# ML estimates for possibly hypothetical materials (not calculations)

With ML-r2SCAN, we obtain for SrTiNiGeAsP2 (space group P-1) an average sound velocity of 2.90 km s⁻¹. Calculations on CaYCo4Ni4Ru2 (space group P3) with ML-r2SCAN yield an average sound velocity of 2.96 km s⁻¹. Calculations on PtAgAu2 (space group Cm) with ML-r2SCAN yield an average sound velocity of 1.64 km s⁻¹. Calculations on Sr2Fe4ZnSn3 (space group P-4m2) with ML-r2SCAN yield an average sound velocity of 2.46 km s⁻¹. Calculations on Cs2Rb4Zn3Sn3S12 (space group C2) with ML-r2SCAN+rVV10 yield an average sound velocity of 2.00 km s⁻¹. With ML-r2SCAN, we obtain for LaPtZn (space group C2/m) an average sound velocity of 1.69 km s⁻¹. Calculations on CaCoMn2B2 (space group Cmmm) with ML-r2SCAN yield an average sound velocity of 4.51 km s⁻¹. Calculations on Tb6RhIr (space group I4/mmm) with ML-r2SCAN yield an average sound velocity of 1.88 km s⁻¹. Calculations on GdAgOS (space group Pcca) with ML-r2SCAN yield an average sound velocity of 2.42 km s⁻¹. Calculations on KInMo2O8 (space group P-3m1) with ML-r2SCAN yield an average sound velocity of 2.54 km s⁻¹. Calculations on MgCu4Ni4Sb2 (space group R-3m) with ML-r2SCAN yield an average sound velocity of 2.34 km s⁻¹. With ML-r2SCAN, we obtain for La12Pt6Si (space group Im-3) an average sound velocity of 1.42 km s⁻¹. Calculations on Mg5Cu6Al (space group Immm) with ML-r2SCAN yield an average sound velocity of 3.38 km s⁻¹. With ML-r2SCAN+U, we obtain for Nd3MoO7 (space group P212121) an average sound velocity of 3.44 km s⁻¹. Calculations on Pb6Ir2O3S (space group C2/m) with ML-r2SCAN+rVV10 yield an average sound velocity of 1.55 km s⁻¹. With ML-r2SCAN, we obtain for ZrHfSb (space group P1) an average sound velocity of 2.58 km s⁻¹.